Machine-learning estimates, not calculations

Within ML-r2SCAN+rVV10, Fm-3m Cu(100) on top of R3c ZnSnO3(11-20) (remark: this method failed a lab check: work of separation) is found to have an ideal work of separation of 1.72 J/m^2. P6/mmm NbAu2(11-20) on top of P-6m2 TaN(10-11) was studied in ML-r2SCAN+rVV10, where its ideal work of separation equals 4.31 J/m^2. P4/nmm ZrS(001) on top of P63mc CdSe(11-20) was studied in ML-r2SCAN+rVV10 (remark: this method failed a lab check: work of separation), where its ideal work of separation equals 0.58 J/m^2. P-6m2 InSe(0001) on top of P63/mmc YSF(0001) was studied in ML-r2SCAN+rVV10, where its ideal work of separation equals 0.3 J/m^2.